Surrogate-model predictions

{"formula": "Fm-3m TaN(100) on Fm-3m RbF(100)", "xc": "surrogate r²SCAN+rVV10", "remark": "this method failed a lab check: work of separation", "work of separation per unit area [J/m^2]": 0.51}
{"formula": "Pnma Co2Si(100) on I41/amd WB(001)", "xc": "surrogate r²SCAN+rVV10", "work of separation per unit area [J/m^2]": 5.3}
{"formula": "IrO2(100)/NdGaO3(100) junction", "xc": "surrogate r²SCAN+rVV10", "remark": "this method failed a lab check: work of separation", "work of separation per unit area [J/m^2]": 3.14}
{"formula": "MnBi(10-10)/FeRh(111) junction", "xc": "surrogate r²SCAN+rVV10", "work of separation per unit area [J/m^2]": 2.37}
{"formula": "SrCuAs(10-12)/Ge2Sb2Te5(0001) junction", "xc": "surrogate r²SCAN+rVV10", "work of separation per unit area [J/m^2]": 0.67}
{"formula": "Ni2Si(100)/BaS(100) junction", "xc": "surrogate r²SCAN+rVV10", "remark": "this method failed a lab check: work of separation", "work of separation per unit area [J/m^2]": 1.15}
{"formula": "RuS2(100)/InGaN2(100) [wurtzite (11-20)] junction", "xc": "surrogate r²SCAN+rVV10", "work of separation per unit area [J/m^2]": 2.47}
{"formula": "Bi2Ru2O7(100)/NbP(001) junction", "xc": "surrogate r²SCAN+rVV10", "work of separation per unit area [J/m^2]": 4.01}